Estimates for ideal, clean interfaces

According to estimated r2SCAN+rVV10, cubic ScAl3(110) on a cubic NiAl(110) substrate has a work of interfacial separation of 3.2 J/m2.
At the estimated r2SCAN+rVV10 level, cubic NbC(100) on a cubic BaSnO3(100) substrate (remark: this method failed a lab check: work of separation) shows a work of interfacial separation of 1.6 J/m2.
At the estimated r2SCAN+rVV10 level, Ca(111)/rutile-type GeO2(110) (remark: this method failed a lab check: a work of adhesion's change between two substrates) shows a work of separation (WoS) of 2.7 J/m2.
At the estimated r2SCAN+rVV10 level, cubic MgPd(111) on an orthorhombic PtGe(001) substrate shows a work of interfacial separation of 2.6 J/m2.
According to estimated r2SCAN+rVV10, Ccce AuSn4(010) on P63/mmc Ta2GaC(0001) has a work of interfacial separation of 3.3 J/m2.
At the estimated r2SCAN+rVV10 level, Ca(111)/VB(101) (remark: this method has passed no lab check, and failed one on pairs that react) shows a work of separation (WoS) of 2.4 J/m2.
According to estimated r2SCAN+rVV10, orthorhombic SrZrO3(001) on a tetragonal CuInSe2(110) substrate has a work of interfacial separation of 1 J/m2.
According to estimated r2SCAN+rVV10, cubic HfW2(100) on a cubic PbSe(111) substrate (remark: this method failed a lab check: work of separation) has a work of interfacial separation of 2.3 J/m2.
At the estimated r2SCAN+rVV10 level, hexagonal WN(10-10) on a cubic InP(110) substrate (remark: this method failed a lab check: work of separation) shows a work of interfacial separation of 0.6 J/m2.
According to estimated r2SCAN+rVV10, P63/mmc Cd(0001) on Pm-3n W(110) has a work of interfacial separation of 2.7 J/m2.
According to estimated r2SCAN+rVV10, Os(0001)/Mo5Si3(101) (remark: this method has passed no lab check, and failed one on pairs that react) has a work of separation (WoS) of 5.3 J/m2.
At the estimated r2SCAN+rVV10 level, hexagonal MoN(11-20) on a cubic BaMoO3(110) substrate shows a work of interfacial separation of 1.8 J/m2.
At the estimated r2SCAN+rVV10 level, hexagonal MoC(10-10) on a hexagonal Zr5Al3C(0001) substrate shows a work of interfacial separation of 4.5 J/m2.
According to estimated r2SCAN+rVV10, monoclinic CuAl(001) on a sulvanite-type Cu3TaTe4(110) substrate (remark: this method failed a lab check: work of separation) has a work of interfacial separation of 1.2 J/m2.
At the estimated r2SCAN+rVV10 level, CsCl-type VTc(111) on a PuBr3-type DyCl3(010) substrate (remark: this method failed a lab check: work of separation) shows a work of interfacial separation of 1.2 J/m2.
At the estimated r2SCAN+rVV10 level, hexagonal Sr(10-10) on a hexagonal ZrNi3(10-10) substrate shows a work of interfacial separation of 2.3 J/m2.